crystal & symmetry & case & theory & remark & result \\
\hline
a-Se33As31Ge19S10Ga7 & - & - & ML-r2SCAN+D3 & a learned potential made the glass & formation energy -0.1 eV/atom \\
GaAs0.375Sb0.625/AlAs on GaSb(001) & - & - & ML-HSE06 + SOC & this method failed a lab check & valence band offset ΔE_v (positive if lower in the second layer) 0.7 eV \\
AsIn2O8V & #26 & - & ML-r²SCAN & - & incompressibility 80 GPa \\
BaHgSe & #194 & - & ML-r2SCAN+rVV10 & - & incompressibility 38 GPa \\
amorphous Si72Hf15Al7B6 oxide & - & - & ML-r2SCAN+rVV10 & a learned potential made the glass & density ρ 3.1 g/cm3 \\
a-S55Si31Ga14 & - & - & ML-HSE & a learned potential made the glass & predicted electronic band gap ignoring tail states 2.8 eV \\
Cs7RbTl2Cl12 & P-1 & - & ML-r2SCAN+rVV10 & - & predicted energy band gap 1.4 eV \\
As4Ga16K3NaS16 & #69 & S self-interstitial, under the most favorable growth conditions for the defect & ML-r2SCAN with HSE06 band edges & further charges may be stable & formation energy ΔE_f with the Fermi level at the center of the bandgap 1.3 eV \\
film of Ta3Zn on amorphous HfO2 & - & - & ML-r²SCAN & a learned potential made the glass & unrelaxed work of separation 2.4 J m⁻² \\
ClFeS & #59 & (011) surface & ML-r²SCAN & - & E_vac − E_VBM 6.7 eV \\
Zr3Sc on amorphous Al2O3 & - & - & ML-r²SCAN & a learned potential made the glass & unrelaxed work of separation 3.9 J m⁻² \\
Bi2CaK2Mg & #115 & (101) surface & ML-r2SCAN+rVV10 & - & surface formation energy 0.4 J m⁻² \\
Cu3NbS2Se2 & #35 & F substitutional on S & ML-r2SCAN with HSE06 band edges & further charges may be stable & (0/+1) thermodynamic transition level above the valence band edge 1.5 eV \\
Ge4Se9 & #29 & Br substitutional on Se & ML-r2SCAN+rVV10 with HSE06 band edges & further charges may be stable & (0/+1) thermodynamic transition level above the valence band edge 1.2 eV \\
a-In2O3-SnO2-HfO2-Ga2O3 (30.4 mol% SnO2, 9.6 mol% HfO2 and 4.8 mol% Ga2O3, balance In2O3) & - & - & ML-r2SCAN+rVV10 & a learned potential made the glass & E 114 GPa \\
ScMg2Sn & P4/mmm & (100) surface & ML-r2SCAN+rVV10 & - & E_vac − E_F 3.6 eV \\
CoCu2Ga7 & #128 & (116) surface & ML-r²SCAN & - & E_vac − E_F 4.4 eV \\
a-Al0.75Si0.25OxNy (N/(N+O) = 0.39) & - & - & an ML model of a learned potential & - & density ρ 2.9 g/cm3 \\
K2PuSe4Y & #10 & - & ML-r2SCAN+rVV10 & - & predicted energy band gap 0.8 eV \\
AgTeI homobilayer & - & - & ML-r2SCAN+rVV10 & this method failed a lab check & work of adhesion (W_ad) 0.28 J m⁻² \\
interface of GaAs with In0.25Al0.0625Ga0.6875As, coherently strained to (001)-oriented AlAs0.875P0.125 & - & - & ML-HSE06 + SOC & this method failed a lab check & conduction band offset ΔE_c (positive if lower in the first layer) -0.2 eV \\
MgIrP & Pnma & - & ML-r²SCAN & - & formation energy per atom -0.7 eV/atom \\
AgAlAu4Zn2 & #123 & Au interstitial migration, path: the easiest & ML-r2SCAN on a learned potential's paths & - & migration barrier 0.1 eV \\
interface of SiGe (Ge fraction 0.875) with SiSn (Sn fraction 0.0625), coherently strained to (001)-oriented Si0.25Ge0.75 & - & - & ML-HSE06 + SOC & this method failed a lab check & valence band offset ΔE_v (positive if lower in the second layer) 0.5 eV \\